Machine-learning estimates, not calculations

ML-estimated hybrid DFT (HSE06) gives Ni migration by the interstitial mechanism in TiO2 (P42/mnm) (rutile, charge +3) a migration barrier of 0.94 eV. surrogate hybrid DFT (HSE06) gives the (P(Zr) + Sc(Zr)) complex in monoclinic ZrO2 a complex binding energy ((P(Zr)–Sc(Zr))[4−] from P(Zr)[3−] + Sc(Zr)[−], positive means attraction) of -0.29 eV. ML-predicted hybrid DFT (HSE06) predicts that the (Cu(C) + N(C)) complex in 4H-SiC (remark: shallow levels aren't counted) has an ε(+/0) − E_v of 0.89 eV. surrogate DFT (r2SCAN) predicts that Se migration by the vacancy mechanism in Ti (P63/mmc) (hcp, on Ti's site, paired with a vacancy of Ti) has a migration barrier of 1.09 eV. surrogate hybrid DFT (HSE06) predicts that the (Mg(Hf) + Re(Hf)) complex in zircon-type HfSiO4 has a complex binding energy (neutral pair from neutral constituents, positive means attraction) of 5.81 eV. ML-hybrid DFT (HSE06) predicts that La on Hf's site next to interstitial N in HfO2 (Pca21) has a complex binding energy (Fermi level at the conduction band minimum, positive means attraction) of 0.16 eV. ML-hybrid DFT (HSE06) gives interstitial Mn (Mn(i)) diffusion in bixbyite Sc2O3 (Ia-3) (charge state +2) a migration barrier of 1.1 eV. ML-estimated hybrid DFT (HSE06) predicts that Ag migration by the vacancy mechanism in In2O3 (Ia-3) (bixbyite, on In's site, paired with a vacancy of In, charge -4) has a migration barrier of 1.99 eV. ML-hybrid DFT (HSE06) gives the (B(Sn) + In(Sn)) complex in cassiterite (SnO2) a complex binding energy ((B(Sn)–In(Sn))[+] from B(Sn)[+] + In(Sn)[0], positive means attraction) of 1.13 eV. ML-predicted hybrid DFT (HSE06) predicts that the (Va(Zn) + Be(i)) complex in InGaZnO4 (P2/m) (ordered alloy phase) (remark: shallow levels aren't counted) has an ε(+/0) − E_v of 0.44 eV. ML-hybrid DFT (HSE06) gives the (Sn(B) + W(B)) complex in hexagonal BN a complex binding energy (Fermi level at the conduction band minimum, positive means attraction) of 0.57 eV. ML-DFT (r2SCAN) gives interstitial Cr (Cr(i)) diffusion in rhombohedral LaAlO3 (R-3c) (charge state +3) a migration barrier of 2.29 eV.